- amorphous In46Sn43Zn11 oxide: ML-r2SCAN with HSE06's shift (remark: a learned potential made the glass; this method failed a lab check) refractive index at 633 nm 2.108
- amorphous Cr69Ta22La9 oxide: ML-r2SCAN with HSE06's shift (remark: a learned potential made the glass; this method failed a lab check) refractive index at 633 nm 2.005